Properties predicted by machine learning:

- Zr₂TiV (Fm3̄m, No. 225): ML-r²SCAN plasma frequency 3.7 eV
- CoFe₃(PO₄)₄ (P222₁, No. 17): ML-r2SCAN+U formation energy -2.1 eV per atom
- Ti₄Ni₂O (Fd3̄m, No. 227): ML-r²SCAN formation energy -1.1 eV per atom
- Sc3SbSe6S2 (Pnma): ML-r²SCAN formation energy -1.3 eV per atom